Estimates, from a fitted model

Sample: AgBiH$_{8}$O$_{7}$. Known ML-estimated highest zone-center phonon frequency: 2811 cm⁻¹. Sample: Se0.02C0.98. Known ML-estimated forbidden gap: 2.20 eV. Sample: Sr4V3O10. Known ML-estimated Debye temperature: 520 K. Sample: Sr3CaPtO6. Known ML-estimated atomic volume: 13.62 Å³. Sample: K5Al3F14. Known ML-estimated hardness: 1.09 GPa. Sample: Ge$_{2}$S$_{3}$. Known ML-estimated forbidden gap: 2.96 eV. Sample: RbAsS₂. Known ML-estimated highest zone-center phonon frequency: 424 cm⁻¹. Sample: AlCd$_{3}$As$_{3}$. Known ML-estimated thermal conductivity k: 1.1 W/mK. Sample: LaCoAsS. Known ML-estimated electrical resistivity ρ: 150 μΩ cm. Sample: K$_{2}$Sn$_{3}$Cl$_{8}$. Known ML-estimated electron affinity: 2.34 eV. Sample: SrTe$_{0.85}$Se$_{0.15}$. Known ML-estimated forbidden gap: 4.49 eV. Sample: Ca2Mg3Cu9As7. Known ML-estimated electrical resistivity ρ: 53 μΩ cm. Sample: Te0.1Ni3Mo1.9SeO11. Known ML-estimated atomic volume: 11.92 Å³. Sample: Tc$_{0.6}$Re$_{0.4}$. Known ML-estimated linear thermal expansion coefficient: 5.6 10⁻⁶/K. Sample: PClO (Pmmn, #59). Known ML-estimated static dielectric constant: 5.8. Sample: Al$_{0.97}$Fe$_{0.03}$BO$_{3}$. Known ML-estimated Debye temperature: 1000 K.